Machine-learning estimates for possibly hypothetical materials

Calculations on Li vacancy hopping in Li3TaS4 (space group I-43m) (ion charge: 1, path: the easiest) with ML-r²SCAN+rVV10 on a learned potential's paths yield a diffusion barrier of 0.46 eV. With ML-r²SCAN on a learned potential's paths, we obtain for Cu vacancy hopping in Na2Mn3CuAg6S6 (space group I41/a) (ion charge: 1, path: the easiest) a diffusion barrier of 1.00 eV. Calculations on Al vacancy hopping in AgAl2 (space group Fm-3m) (path: the easiest) with ML-r²SCAN on a learned potential's paths yield a diffusion barrier of 0.70 eV. Calculations on C vacancy hopping in ZrNb3C4 (space group I4/mmm) (path: the easiest) with ML-r²SCAN on a learned potential's paths yield a diffusion barrier of 3.06 eV. With ML-r²SCAN on a learned potential's paths, we obtain for diffusion of interstitial Rh in Cu8PtRh7 (space group P4/mmm) (path: the easiest) a diffusion barrier of 0.54 eV. Calculations on diffusion of interstitial Al in Al2Fe2CoAg2 (space group C2/m) (path: the easiest) with ML-r²SCAN on a learned potential's paths yield a diffusion barrier of 0.49 eV. Calculations on Ca migration by the vacancy mechanism in CaZr2O5 (space group P-1) (charge: 2, path: the easiest) with ML-r²SCAN on a learned potential's paths yield a diffusion barrier of 2.49 eV. Calculations on N vacancy hopping in Y4TaN5 (space group C2/m) (path: the easiest) with ML-r²SCAN on a learned potential's paths yield a diffusion barrier of 2.94 eV. With ML-HSE06 on a learned potential's paths, we obtain for Ir vacancy hopping in TaIrO4 (space group Pnna) (ion charge: 3, path: the easiest) a diffusion barrier of 2.46 eV. Calculations on Mg vacancy hopping in MgSiN2 (space group Pna21) (ion charge: 2, path: the easiest) with ML-r²SCAN on a learned potential's paths yield a diffusion barrier of 0.63 eV. With ML-HSE06 on a learned potential's paths, we obtain for Mg migration by the vacancy mechanism in Mg8Te7Se (space group F-43m) (charge: 2, path: the easiest) a diffusion barrier of 0.77 eV. With ML-r²SCAN on a learned potential's paths, we obtain for Ge vacancy hopping in YGe3 (space group I4/mmm) (path: the easiest) a diffusion barrier of 0.33 eV. With ML-r²SCAN+U on a learned potential's paths, we obtain for Hg vacancy hopping in HgMoO4 (space group P2/c) (ion charge: 2, path: the easiest) a diffusion barrier of 1.09 eV. Calculations on diffusion of interstitial Sr in SrO (space group Fm-3m) (ion charge: 2, path: the easiest) with ML-HSE06 on a learned potential's paths yield a diffusion barrier of 0.54 eV. Calculations on La vacancy hopping in LaNb2N3 (space group Immm) (path: the easiest) with ML-r²SCAN on a learned potential's paths yield a diffusion barrier of 2.73 eV. Calculations on N vacancy hopping in Sc4TiN5 (space group I4/mmm) (path: the easiest) with ML-r²SCAN on a learned potential's paths yield a diffusion barrier of 3.30 eV.